Provenance: each value below was estimated by a machine-learned model emulating the named method, and none was calculated or measured. Some random noise has been added.

Our ML-predicted hybrid DFT (HSE06) estimate of the trapping energy (energy released when the neutral cluster binds one more neutral interstitial) for molybdenum at an interstitial site bound to the vacancy-centred SbV cluster in diamond-cubic germanium (Fd-3m, #227) is 2.69 eV.
Checked the ML-predicted hybrid DFT (HSE06) binding energy of the added interstitial for the tantalum interstitial held at a vacant site bordered by two In in substitutional positions in diamond cubic Si (remark: all defects neutral) and got 2.07 eV.
The ML-predicted hybrid DFT (HSE06) prediction for the incremental interstitial binding energy of an extra silver atom between lattice sites held at the Ga2V cluster in Ge (remark: all defects neutral) is 3.74 eV.
Note that the ML-predicted hybrid DFT (HSE06) binding energy (energy released on pairing) for neutral defects for a complex of the Cl interstitial and the Ni interstitial in Si is about 0.7 eV.
[ML-predicted hybrid DFT (HSE06)] The E_b (energy cost of separating the pair) for neutral pair from neutral constituents for substitutional silver adjacent to a niobium interstitial defect (Ag_Si–Nb_i) in diamond cubic Si is about 1.59 eV.
The predicted neutral-interstitial binding energy for an interstitial hydrogen atom bound to a cluster of two C substituted next to a vacancy in Ge, using ML-predicted hybrid DFT (HSE06), is 3.2 eV.
Note on the Fe interstitial paired with substitutional Sn in germanium: binding energy of the complex for neutral defects (positive means attraction) with ML-predicted hybrid DFT (HSE06) is 0.1 eV.
In the case of a single ZnSi3V defect in Ge, the total association energy (energy released when the vacancy and all dopants come together, all species neutral) from ML-predicted hybrid DFT (HSE06) is 1.24 eV.
System: the defect in diamond cubic Si (Fd-3m) made by adding an interstitial sodium atom to the vacancy-dopant cluster Sb4V (remark: all defects neutral); functional: ML-predicted hybrid DFT (HSE06); stepwise interstitial binding energy: 1.1 eV.
Density functional theory with ML-predicted hybrid DFT (HSE06) puts the interstitial detachment energy (cost of moving the added interstitial far from the cluster, all species neutral) for a monovacancy with three P substituted in its first shell in germanium with the S_i defect attached at about 2.4 eV.
Next is the vacancy-centred P2C2V cluster in Ge, where ML-predicted hybrid DFT (HSE06) puts the total binding energy (energy released on assembling the neutral cluster from isolated neutral defects) at about 3.1 eV.
ML-predicted hybrid DFT (HSE06) binding energy (positive if they attract) (between neutral defects) for a P–As defect pair (PGe–AsGe) in zinc-blende SiGe (ordered mixed crystal): about 0.41 eV.
The ML-predicted hybrid DFT (HSE06) data give the E_bind for neutral pair from neutral constituents (energy released on pairing) for Sb at a substitutional site neighboring Ga at a substitutional site in germanium as 1.12 eV.
The entry for a pair made of an aluminum interstitial and a platinum interstitial in Si-I records the ML-predicted hybrid DFT (HSE06) binding energy of the complex (energy cost of separating the pair) for neutral pair from neutral constituents as 0.9 eV.
Note that the ML-predicted hybrid DFT (HSE06) interstitial-to-cluster binding energy for diamond cubic Si containing an interstitial vanadium atom attached to a vacant site bordered by two P in substitutional positions (remark: all defects neutral) is 2.81 eV.
Next is a substitutional N impurity at the Ge site next to vanadium at an interstitial site in zincblende SiGe (ordered alloy phase), where ML-predicted hybrid DFT (HSE06) puts the E_b (energy released on pairing) for neutral pair from neutral constituents at 2.6 eV.
Here the stepwise interstitial binding energy for an interstitial boron atom held at a vacancy with one Bi on neighbouring lattice sites in α-germanium (remark: all defects neutral) is given by ML-predicted hybrid DFT (HSE06) as about 4.7 eV.
